Surrogate-model predictions

film of Pnma CaTiO3(100) on Pnma LaCrO3(100)
functional: estimated r2SCAN+rVV10
ideal work of separation (W_sep): 3.03 J/m2

Fd-3m PrMg2(100) on I-43m Li3NbO4(100)
functional: estimated r2SCAN+rVV10
remark: this method failed a lab check: work of separation
ideal work of separation (W_sep): 1.07 J/m2

film of Fd-3m LiGa(111) on Pm-3m TbMg(100)
functional: estimated r2SCAN+rVV10
ideal work of separation (W_sep): 1.77 J/m2

film of P6/mmm VB2(10-12) on Pm-3m ThTe(100)
functional: estimated r2SCAN+rVV10
ideal work of separation (W_sep): 4.18 J/m2

Pa-3 ZnSe2(100) on P42/ncm AuBr(001)
functional: estimated r2SCAN+rVV10
ideal work of separation (W_sep): 0.22 J/m2

film of Fm-3m TiN(100) on R-3m CuRhO2(11-20)
functional: estimated r2SCAN+rVV10
remark: this method failed a lab check: work of separation
ideal work of separation (W_sep): 2.24 J/m2

Fm-3m MgO(100) on R-3m NaHoS2(10-14)
functional: estimated r2SCAN+rVV10
ideal work of separation (W_sep): 0.48 J/m2

Cmmm BiTi8O7(010) on P63/mmc Pt2Si3(10-10)
functional: estimated r2SCAN+rVV10
ideal work of separation (W_sep): 1.71 J/m2